Q: What does ML-r²SCAN+U+rVV10 give for BaNi₂O₃ (Cmmm) (remark: without LO-TO splitting)?
A: The highest-frequency Γ mode without LO–TO splitting is 613 cm⁻¹.

Q: What does ML-r²SCAN with hybrid band edges give for the a-Al₀.₈Ge₀.₂O₁.₁₆N₀.₂₉–GaAs interface (remark: a learned potential made the glass; this method failed a lab check)?
A: The electron injection barrier is 1.49 eV.

Q: What does ML-HSE06 + SOC give for Hg0.0625Zn0.9375Se0.5Te0.5/Al0.5625Ga0.4375As0.375Sb0.625 on GaAs(001) (remark: this method failed a lab check)?
A: The conduction band offset ΔEc (positive if lower in the first layer) is -0.05 eV.

Task: estimate the ML-r2SCAN meta-GGA result for AgCrHfSe₄ (Imma).
Answer: mh* 0.55 mₑ

Task: estimate the ML-r2SCAN meta-GGA result for Bi₂(O₂)F₆ (P2₁/c).
Answer: mh* 5.1 mₑ

Q: What does ML-r²SCAN with hybrid band edges give for the a-Ca₀.₆Ta₀.₄O₁.₆–4H-SiC interface (remark: a learned potential made the glass; this method failed a lab check)?
A: The electron injection barrier is 0.16 eV.

Q: What does ML-r²SCAN+rVV10 give for orthorhombic Sr₂Ge(100) grown on cubic PbS(110) (remark: this method failed a lab check)?
A: The work of separation is 1.23 J m⁻².

Task: estimate the ML-r²SCAN+rVV10 result for Fm-3m SnTe(110) on P-3m1 La2O2S(0001) (remark: this method failed a lab check).
Answer: work of separation 0.46 J m⁻²

Task: estimate the ML-r2SCAN meta-GGA result for Y₃Ni₂Ge₂(121) surface (Immm).
Answer: vacuum work function 3.57 eV

Q: What does ML-r²SCAN+rVV10 give for amorphous Hf₀.₄₆Si₀.₃₈La₀.₁₆Ox (remark: a learned potential made the glass)?
A: The modulus of elasticity in tension is 97 GPa.

Task: estimate the ML-r²SCAN+rVV10 with HSE06 band edges result for P-3m1 CaCd2P2(0001) on P42/mnm GeO2(110).
Answer: valence band offset ΔEv (positive if lower in the substrate) 3.60 eV

Task: estimate the ML-r2SCAN meta-GGA result for Th₂H₄OsSe₃S(010) surface (P1̄) (from the bulk band edges).
Answer: ionization energy 5.37 eV

Q: What does ML-r2SCAN meta-GGA give for Ge₃MoS₄ (P4̄3m) (remark: without LO-TO splitting)?
A: The highest-frequency Γ mode without LO–TO splitting is 377 cm⁻¹.

Task: estimate the ML-r²SCAN+rVV10 with HSE06 band edges result for interstitial hydrogen in Y(SeH)Se (Pmn2₁) (Δμ at the growth limit of lowest defect ΔHf) (remark: further charges may be stable).
Answer: ΔHf (EF = E_VBM + Eg/2) 1.28 eV

Task: estimate the ML-r²SCAN+rVV10 result for a Ga(010)/LiAlO₂(100) stack (remark: this method failed a lab check).
Answer: work of separation 0.32 J m⁻²

Task: estimate the ML-r2SCAN meta-GGA result for SrLiVF₆ (C2/c).
Answer: G 24.5 GPa

Q: What does ML-r2SCAN meta-GGA give for NdBi₇O₁₂ (R3̄m)?
A: The electron effective mass is 0.98 mₑ.

Task: estimate the ML-r2SCAN meta-GGA result for the Pd₃Pb/In₂AsP(001) interface.
Answer: interfacial energy σ 0.20 J m⁻²

Q: What does ML-r²SCAN+rVV10 give for amorphous silicon titanium strontium oxynitride (Si₀.₆₆Ti₀.₂₁Sr₀.₁₃O₀.₅₉₂N₀.₈₅₂) (remark: a learned potential made the glass)?
A: The material density is 3.34 g/cm3.

Q: What does ML-HSE06+D3 give for BiCuSb₈ (P2₁/c)?
A: The predicted band gap is 0.00 eV.

Task: estimate the ML-r²SCAN with HSE06's shift result for amorphous Te58Al42 oxide (remark: a learned potential made the glass; this method failed a lab check).
Answer: predicted optical band gap (Tauc) 3.85 eV

Task: estimate the ML-r2SCAN meta-GGA result for the RhO₂/GaAs(110) interface.
Answer: interfacial energy σ -2.88 J m⁻²

Task: estimate the ML model of a learned potential result for amorphous Se₀.₃₈Sb₀.₂₆As₀.₁₉Te₀.₁₇.
Answer: mass density ρm 5.14 g/cm3

Task: estimate the ML-r2SCAN meta-GGA result for KTlMgO₃ (C222₁).
Answer: clamped-ion permittivity ε∞ computed with the r2SCAN functional 3.96